Surrogate-model predictions

| Crystal | Symmetry | System | Functional | Migration barrier [eV] |
|---|---|---|---|---|
| C | Fd-3m, no. 227 | ruthenium interstitial migration, diamond-cubic, 1+ charge state | surrogate r²SCAN | 2.07 |
| YF3 | Pnma | Sr migration by the interstitial mechanism, orthorhombic, charge +2 | surrogate HSE06 | 1.68 |